{"compound": "V6MnGa(3 1 2) slab", "space_group": "Pm-3", "method": "ML-r²SCAN+rVV10", "specific surface energy [J m⁻²]": 3.00}
{"compound": "Ba6Ge2ON", "space_group": "Fm-3m", "method": "ML-r²SCAN+rVV10", "E_f [eV atom⁻¹]": -1.09}
{"compound": "Rb2CuCl7", "space_group": "I4/mmm", "method": "ML-r²SCAN+rVV10", "bulk elastic modulus [GPa]": 16.7}
{"compound": "ScCr4AgSe2S6", "space_group": "Cmmm", "method": "ML-DFT-r2SCAN", "mean linear CTE at 300 K [×10⁻⁶ K⁻¹]": 10.9}
{"compound": "Mn2TaSe4", "space_group": "P-1", "system": "Se migration by the vacancy mechanism, charge: -2, path: the easiest", "method": "ML-HSE06 on a learned potential's paths", "migration energy [eV]": 1.31}
{"compound": "Li2BaMo2O8", "space_group": "C2/c", "method": "ML-DFT-r2SCAN", "high-frequency dielectric constant ε∞ (r2SCAN)": 2.98}
{"compound": "Tc2NiC", "space_group": "P-6m2", "method": "ML-DFT-r2SCAN", "G-modulus [GPa]": 138}
{"compound": "I41/amd Sn(110) on Ibam SiSe2(010)", "method": "ML-r²SCAN+rVV10", "remark": "this method failed a lab check", "W_sep [J m⁻²]": 0.23}
{"compound": "Si(111) with a NbRh overlayer", "method": "ML-r²SCAN with HSE06 band edges", "remark": "this method failed a lab check", "electron Schottky barrier [eV]": 0.52}
{"compound": "crystalline Ti3TaN4 in contact with a-Al2O3, interfacial oxygen 7 nm⁻²", "method": "ML-DFT-r2SCAN", "remark": "a learned potential made the glass; this method failed a lab check", "Φm,eff [eV]": 5.82}
{"compound": "Sc5Al", "space_group": "P4/mmm", "method": "ML-DFT-r2SCAN", "estimated band gap Eg [eV]": 0.00}
{"compound": "Co2NiBi6O12", "space_group": "C222", "method": "ML-DFT-r2SCAN", "electron effective mass [m₀]": 0.63}
{"compound": "CaFeScO4", "space_group": "Pmc2_1", "method": "ML-r²SCAN+U, with HSE06's ε∞", "static k value": 23.8}
{"compound": "Ti2MoGe(0 0 1) slab", "space_group": "P4/mmm", "method": "ML-DFT-r2SCAN", "electron work function [eV]": 4.63}
{"compound": "MgCoSi", "space_group": "Pnma", "method": "ML-DFT-r2SCAN", "plasma frequency ωp [eV]": 3.53}
{"compound": "interface of Zn0.375Cd0.625S0.25Se0.75 with InAsP (37.5% P) on a (001) InP substrate", "method": "ML-HSE06 + spin-orbit coupling", "remark": "this method failed a lab check", "CBO (second layer − the first layer) [eV]": -0.20}
{"compound": "Co3NiP2(1 0 0) slab", "space_group": "I-4m2", "method": "ML-DFT-r2SCAN", "ΔE_ads(COOH) at the r²SCAN level [eV]": -1.61}
{"compound": "BaCo2As2", "space_group": "I4/mmm", "method": "ML-DFT-r2SCAN", "plasma frequency ωp [eV]": 3.59}
{"compound": "Pd in contact with a-HfSiO4", "method": "ML-DFT-r2SCAN", "remark": "a learned potential made the glass", "unrelaxed work of separation [J m⁻²]": 0.70}
{"compound": "Ia-3 Y2O3(110) on P42/mnm MgTa2O6(100)", "method": "ML-r²SCAN+rVV10 with HSE06 band edges", "VBO (film − the substrate) [eV]": 0.43}
{"compound": "Mg3Rh4Zn", "space_group": "Pnma", "method": "ML-r²SCAN, from the Fermi surface", "mean plasma energy ħω_p [eV]": 5.53}
{"compound": "Ti host with Bi solute at T = 550 K", "method": "ML-DFT-r2SCAN", "grain boundary segregation free energy [eV]": -0.39}
{"compound": "Cd(SH)I", "space_group": "P6_3mc", "method": "ML-r²SCAN+rVV10", "E_f [eV atom⁻¹]": -0.49}
{"compound": "BaPbTi2O6", "space_group": "P6_3mc", "method": "ML-G0W0 with spin-orbit coupling", "estimated band gap Eg [eV]": 3.77}
{"compound": "Sc2AlCuGeAu3", "space_group": "P3m1", "method": "ML-DFT-r2SCAN", "plasma frequency ωp [eV]": 3.61}
{"compound": "Fe8Sb7PO32", "space_group": "P2_1/c", "method": "ML-DFT-HSE06", "estimated band gap Eg [eV]": 3.10}
{"compound": "Si0.84Ba0.16O0.754N0.724 glass", "method": "ML-r²SCAN+rVV10", "remark": "a learned potential made the glass", "mass density (ρ) [g/cm3]": 3.29}
{"compound": "crystalline ScAlC2 on amorphous HfSiO4", "method": "ML-DFT-r2SCAN", "remark": "a learned potential made the glass; this method failed a lab check", "Φm,eff [eV]": 3.79}
{"compound": "CuAu(101) on RuB2(110) (ruthenium diboride structure)", "method": "ML-r²SCAN+rVV10", "remark": "this method failed a lab check", "W_sep [J m⁻²]": 2.91}
{"compound": "hexagonal BN(0001)/RbBr(100) interface", "method": "ML-r²SCAN+rVV10", "remark": "this method failed a lab check", "W_sep [J m⁻²]": 0.24}
{"compound": "S18H16FP", "space_group": "P-1", "method": "ML-r²SCAN+rVV10", "hole effective mass mh* [m₀]": 8.5}
{"compound": "YNb on amorphous Al2O3", "method": "ML-DFT-r2SCAN", "remark": "a learned potential made the glass", "unrelaxed work of separation [J m⁻²]": 3.44}